The numbers that follow are not calculations or measurements: all are machine-learned estimates of what the specified method would give. Some random noise has been added.

Method: estimated r2SCAN; property: interfacial segregation energy (energy at the preferred interface site, taking the semiconductor interior as zero); structure: the N interstitial at the Si(001) face beneath a layer of amorphous Ho2Si2O7 (remark: an idealized interface; a learned potential made the glass); value: about -0.2 eV.
Based on estimated r2SCAN+rVV10, the film-substrate work of separation (including relaxation, with the impurity remaining on the surface where it is more stable) for WO2(100) (tugarinovite structure) coated with CuAu(101), with H at 4.3 atoms per nm² at the boundary (remark: this method has passed no lab check, and failed one on pairs that react) is estimated at 1.1 J/m².
Turning to substitutional S on the Si site sitting between the LaSe film and the Si(111) surface (remark: an idealized interface), the estimated r2SCAN segregation energy (negative when the best interface site is more stable than a site inside the semiconductor) amounts to -2.9 eV.
If estimated HSE06 is used for an added Na atom on top of the layer and a single H atom replacing S in adjacent positions in the monolayer MoS2 lattice, the resulting association energy (energy released on pairing, with all species neutral) is 1.7 eV.
For Ga on a host lattice site at the Na (bcc)/Ge(111) interface (remark: an idealized interface), estimated r2SCAN gives the dopant segregation energy (positive if the dopant prefers the semiconductor interior to every interface site) as -0.42 eV.
If estimated r2SCAN is used for the Nb/Ge(001) interface with Au at an interstitial site (remark: an idealized interface), the resulting dopant segregation energy (positive if the dopant prefers the semiconductor interior to every interface site) is about -2.5 eV.
Result for a complex of N at a site normally held by O and substitutional F on the O site at nearest-neighbour separation in GeO2 (P42/mnm), estimated HSE06 level, neutral-pair binding energy: about 2.6 eV.
The estimated r2SCAN data give the segregation energy (final minus initial energy as the dopant leaves the semiconductor interior for the best interface site) for an interface between Ti and Si(110) containing the Zr interstitial (remark: an idealized interface) as -2.69 eV.
